Estimated by a model fitted to DFT

At the ML-HSE06 level, the F interstitial and the Al_C substitutional defect on neighbouring sites in diamond shows a Fermi-level-dependent binding energy at the conduction band's bottom of -0.97 eV.